Surrogate-model predictions for real and hypothetical materials.

With ML-r2SCAN+rVV10, we obtain for Ir (001)/VSi-ended A15-type V3Si (001) (remark: this method failed a lab check) a work of interfacial separation per unit area of 5.93 J/m^2.

With ML-r2SCAN+rVV10, we obtain for Sr(111) on YF3(001) (β-YF3 structure) (remark: this method failed a lab check) a work of interfacial separation per unit area of 0.85 J/m^2.

Calculations on Al (111)/scheelite-type PbWO4 (001) with ML-r2SCAN+rVV10 (remark: this method failed a lab check) yield a work of interfacial separation per unit area of 0.69 J/m^2.

Calculations on AgMg (110)/SrO-ended cubic perovskite-type SrTiO3 (001) with ML-r2SCAN+rVV10 (remark: this method failed a lab check) yield a work of interfacial separation per unit area of 0.83 J/m^2.

With ML-r2SCAN+rVV10, we obtain for Al3Sc (111)/V-ended 211 MAX-type V2AlC (0001) (remark: this method failed a lab check) a work of interfacial separation per unit area of 3.99 J/m^2.

Calculations on Cu(111) on PbO(001) (litharge structure) with ML-r2SCAN+rVV10 (remark: this method failed a lab check) yield a work of interfacial separation per unit area of 0.74 J/m^2.

With ML-r2SCAN+rVV10, we obtain for Be (0001)/TiO2 (001) (anatase type) (remark: this method failed a lab check) a work of interfacial separation per unit area of 1.11 J/m^2.

With ML-r2SCAN+rVV10, we obtain for AgMg(110) on TiO2(100) (rutile structure) (remark: this method failed a lab check) a work of interfacial separation per unit area of 1.13 J/m^2.